Surrogate-model predictions (not first-principles results)

Q: What does ML-DFT (r2SCAN) give for Zr2VAl (space group P4/mmm)?
A: The imaginary dielectric function ε2 (interband only) at 2 eV is 23.

Q: What does ML-DFT (r2SCAN) give for ordered MnTe0.5Se1.5 (space group P-3m1)?
A: The imaginary part of the relative permittivity at 633 nm is 14.